# ML estimates for possibly hypothetical materials (not calculations)

ML-r2SCAN+rVV10 with HSE06 band edges run on tetragonal copper gallium sulfide (110) covered by tetragonal bismuth oxytelluride (103) finished: conduction offset (film less substrate) = -1.6 eV
ML-r2SCAN+rVV10 with HSE06 band edges run on tetragonal platinum(II) sulfide (110) covered by β-PbF₂(110) finished: conduction offset (film less substrate) = 1.5 eV
ML-r2SCAN+rVV10 with HSE06 band edges run on P4mm BaTiO3(100) on Ia-3 Lu2O3(100) finished: conduction offset (film less substrate) = -2.1 eV
ML-r2SCAN+rVV10 with HSE06 band edges run on Fmmm Rb2P3(111) on P63/mmc MoSe2(0001) finished: conduction offset (film less substrate) = 1.0 eV
ML-r2SCAN+rVV10 with HSE06 band edges run on hexagonal SrCuAs(0001) covered by cubic strontium fluoride (111) finished: conduction offset (film less substrate) = 0.5 eV
ML-r2SCAN+rVV10 with HSE06 band edges run on wurtzite-derived Zn₂PN₃(100) covered by zircon-type zirconium silicate (100) finished: conduction offset (film less substrate) = 0.0 eV
ML-r2SCAN+rVV10 with HSE06 band edges run on orthorhombic phosphorus(010) covered by trigonal hafnium disulfide (0001) finished: conduction offset (film less substrate) = -0.3 eV
ML-r2SCAN+rVV10 with HSE06 band edges run on orthorhombic thallium fluoride (100) covered by rhombohedral GST124(0001) finished: conduction offset (film less substrate) = -1.8 eV
ML-r2SCAN+rVV10 with HSE06 band edges run on cubic potassium magnesium fluoride (110) covered by monoclinic lanthanum disilicate (011), lattice match 2 finished: conduction offset (film less substrate) = 0.4 eV
ML-r2SCAN+rVV10 with HSE06 band edges run on rhombohedral RbSmO₂(0001) covered by titanium dioxide (101) [I4₁/amd] (remark: 4f levels left out) finished: conduction offset (film less substrate) = -4.1 eV
ML-r2SCAN+rVV10 with HSE06 band edges run on hexagonal cadmium sulfide (101̄0) covered by benitoite-type BaTiSi₃O₉(0001) finished: conduction offset (film less substrate) = 1.5 eV
ML-r2SCAN+rVV10 with HSE06 band edges run on Pnma CaSc2O4(001) on C2/c BiVO4(010) finished: conduction offset (film less substrate) = 2.1 eV